# A fitted model's guesses for real and hypothetical materials

When ZnCd2Se2S (space group Cmc21) is calculated with ML-r2SCAN+rVV10, the r2SCAN-BTE orientationally averaged lattice thermal conductivity at 300 K in the isotopically pure limit is 5 W/(m K).
We ran ML-r2SCAN on Y5Ga2N7 (space group P31) (temperature: 300) and found that its r2SCAN-BTE orientationally averaged lattice thermal conductivity at 300 K in the isotopically pure limit is 3.0 W/(m K).
We ran ML-r2SCAN+rVV10 on Ca2RaP2 (space group Cmc21) (absolute temperature 300 K) and found that its lattice contribution to thermal conductivity in the isotopically pure limit is 2.0 W/(m K).
We ran ML-r2SCAN on BaSn2N2 (space group Fmm2) (temperature: 300) and found that its r2SCAN-BTE orientationally averaged lattice thermal conductivity at 300 K in the isotopically pure limit is 2.5 W/(m K).
We ran ML-r2SCAN+U on Ba2CoNiRuO8 (space group Pc) (absolute temperature 300 K) and found that its lattice contribution to thermal conductivity in the isotopically pure limit is 2.7 W/(m K).
When Ba3Pb12WSe18 (space group P21) is calculated with ML-r2SCAN+rVV10, the r2SCAN-BTE orientationally averaged lattice thermal conductivity at 300 K in the isotopically pure limit is 0.4 W/(m K).
We ran ML-r2SCAN on SnPtPdO6 (space group P-31c) (absolute temperature 300 K) and found that its lattice contribution to thermal conductivity in the isotopically pure limit is 29 W/(m K).
When CuCrHfS4 (space group Cm) (temperature: 300) is calculated with ML-r2SCAN+rVV10, the r2SCAN-BTE orientationally averaged lattice thermal conductivity at 300 K in the isotopically pure limit is 4 W/(m K).